Machine-learning estimates, not calculations

- 4H-SiC (P63mc), Pd on Si's site next to interstitial Co: surrogate hybrid DFT (HSE06) complex binding energy ((Pd_Si-Co_i)⁺¹ from Pd_Si⁰ + Co_i⁺¹, positive means attraction) 1.27 eV